Crystal; Space group; Functional; Remark; Predicted band gap [eV]
Au₆AlTa; P4/mmm; ML-r2SCAN meta-GGA; -; 0.00
Zr₃Y₂NiZnIn₂; Amm2; ML-r2SCAN meta-GGA; -; 0.00
ZrPS₄Cl; P1̄; ML-r2SCAN+rVV10; -; 2.03
RbSnSb₃Au₄; P4₂/nmc; ML-r2SCAN+rVV10; -; 0.00
ErPt₅Si; P4/mmm; ML-r2SCAN meta-GGA; 4f levels left out; 0.00
KInF6; R-3; ML-r2SCAN+rVV10; -; 3.43
Rb₃Y₂US₆; C2/c; ML-r2SCAN+rVV10; -; 0.22
BaCu₃Ta; P2₁/m; ML-r2SCAN meta-GGA; -; 0.00